Within ML-r2SCAN+U+rVV10, the (010) surface of Fe(VO3)2 in Pbca is found to have a surface energy of 0.68 J m⁻².
Within ML-r2SCAN+rVV10, HgGa4As4S in R3m is found to have a predicted band gap of 0.67 eV.
amorphous Pb93Mo7 oxide was studied in ML-r²SCAN (remark: a learned potential made the glass), where its ε_s equals 19.8.
the Sr3Li6Hf3Al2O15 (10-2) surface in Pm was studied in ML-r²SCAN, where its IP equals 4.93 eV.